A fitted model's guesses for possibly hypothetical materials

[ML-r2SCAN] cubic Y7Ga [Fm-3m] (remark: probably metallic, and in good metals electrons carry most of the heat): lower limit of lattice thermal conductivity = 0.487 W/m-K
[ML-r²SCAN+rVV10] Ti2Po3 [R-3] (remark: probably metallic, and in good metals electrons carry most of the heat): lower limit of lattice thermal conductivity = 0.421 W/m-K
[ML-r2SCAN] orthorhombic Sc2Pt2Cu [Immm] (remark: probably metallic, and in good metals electrons carry most of the heat): lower limit of lattice thermal conductivity = 0.683 W/m-K
[ML-r2SCAN] Sm4Sb3AsSe3S [P-4m2] (remark: probably metallic, and in good metals electrons carry most of the heat): lower limit of lattice thermal conductivity = 0.586 W/m-K